Estimates, from a fitted model

compound | ML-estimated incompressibility [GPa]
K2SrCr2O8 (R-3m, rhombohedral) = 42.7
Mo(FeSb3)4 = 96
Zn0.95Be0.05Te = 52
CuSiW2O9 = 99
EuPd2.91Cu0.09B0.48 = 127
CaMn7O11.88F0.12 (R-3) = 187
Cr3N2 = 267
Ru0.05Cr0.95HO2 = 159
Co17Te15 = 72
Sr2Y(CuO2)4 = 117
CaMg2MoN4 = 97
Ca(OsSb3)4 (Im-3, cubic) = 108
Ni2Mo3Li0.8N0.2 = 220
Sb2Re4O13 = 157
YCu3.14Ga8.86 = 92
AlCo4P3O15 = 102